# Approximate values from a learned model for known or invented materials

With ML-r2SCAN, we obtain for V₂NbS₆ in Cmcm a size of the spin polarisation at Fermi level of 26 %.

With ML-r2SCAN, we obtain for Y9Fe3N8 in C2/m a size of the spin polarisation at Fermi level of 3 %.

Calculations on ZrCuIn in P6₃mc with ML-OFR2 yield a size of the spin polarisation at Fermi level of 4 %.

Calculations on TiCo8 in I4/mmm with ML-r2SCAN yield a size of the spin polarisation at Fermi level of 54 %.